Task: estimate the ML-r2SCAN result for tetragonal LaNiGa6 (space group P4/mmm).
Answer: bulk modulus 90 GPa

Task: estimate the ML-r2SCAN result for rhombohedral LiPdAl7O14K5 (space group R3m).
Answer: bulk modulus 88 GPa

Task: estimate the ML-r2SCAN result for Pt3GaC4 (space group Pm-3m).
Answer: bulk modulus 242 GPa

Q: What does ML-r2SCAN give for monoclinic Al12Ga4Rh2O27 (space group C2)?
A: The bulk modulus is 219 GPa.

Task: estimate the ML-r2SCAN result for monoclinic Cu2CdGeTe2S2 (space group C2).
Answer: bulk modulus 62 GPa

Q: What does ML-r2SCAN give for rhombohedral MgSi8C8 (space group R-3m)?
A: The bulk modulus is 211 GPa.

Task: estimate the ML-r2SCAN+U result for orthorhombic Mg2MnO3 (space group Immm).
Answer: bulk modulus 165 GPa

Task: estimate the ML-r2SCAN+rVV10 result for orthorhombic ordered Sn0.75Si0.25O2 (space group Cmmm).
Answer: bulk modulus 227 GPa

Q: What does ML-r2SCAN give for rhombohedral K2Ga3SbO8 (space group R-3m)?
A: The bulk modulus is 122 GPa.

Task: estimate the ML-r2SCAN+rVV10 result for tetragonal FeS2 (space group P4/n).
Answer: bulk modulus 145 GPa

Task: estimate the ML-r2SCAN result for TaVPd (space group P4/nmm).
Answer: bulk modulus 196 GPa

Q: What does ML-r2SCAN give for rhombohedral Yb2Os3Ge (space group R-3m)?
A: The bulk modulus is 175 GPa.

Q: What does ML-r2SCAN give for cubic NiZr6Cl15 (space group Im-3m)?
A: The bulk modulus is 34.7 GPa.

Q: What does ML-r2SCAN+rVV10 give for triclinic CaBi(AsO4)Br2 (space group P-1)?
A: The bulk modulus is 32.5 GPa.

Q: What does ML-r2SCAN give for orthorhombic MnSiON (space group Pca21)?
A: The bulk modulus is 100 GPa.

Task: estimate the ML-r2SCAN result for monoclinic Ta4Ru5Rh (space group C2/m).
Answer: bulk modulus 273 GPa

Q: What does ML-r2SCAN give for CaSeO4 (space group I41/a)?
A: The bulk modulus is 91 GPa.

Q: What does ML-r2SCAN+rVV10 give for Bi7Cd24AuTe32 (space group P-42m)?
A: The bulk modulus is 37.6 GPa.

Task: estimate the ML-r2SCAN+rVV10 result for Mg3SnP4(YF4)4F18 (space group R-3).
Answer: bulk modulus 31.6 GPa

Task: estimate the ML-r2SCAN result for orthorhombic BaPt2Ge2 (space group Cmcm).
Answer: bulk modulus 68 GPa

Q: What does ML-r2SCAN give for cubic Zr18Mn2NiS8 (space group Fm-3m)?
A: The bulk modulus is 124 GPa.

Task: estimate the ML-r2SCAN result for orthorhombic Be3AlSi8Ni9Au6 (space group Imm2).
Answer: bulk modulus 166 GPa

Q: What does ML-r2SCAN give for orthorhombic MoGaAs (space group Fdd2)?
A: The bulk modulus is 159 GPa.

Q: What does ML-r2SCAN give for orthorhombic LiAg3O4 (space group Cmmm)?
A: The bulk modulus is 98 GPa.